amorphous B71Si29 oxynitride with 28% N by ML-r2SCAN+rVV10 (remark: a learned potential made the glass) → formation energy E<sub>f</sub> -2.12 eV/atom
CaCu4Mg (space group F-43m), (110) surface by an ML model of the study of adsorption in HSE06+D4 (starting from r2SCAN's structures) → ΔE<sub>ads</sub>(CO) at the HSE06-D4 level -1.49 eV
orthorhombic UAuFrTe<sub>3</sub> (space group Cmcm) by ML-r2SCAN+rVV10 → estimated band gap 0.41 eV
Lu3Ga5O12 (space group Ia-3d), N on O's site, in the growth that favours it most by ML-r2SCAN with HSE06 band edges (remark: further charges may be stable) → formation energy ΔE<sub>f</sub> with the Fermi level at the center of the bandgap 2.55 eV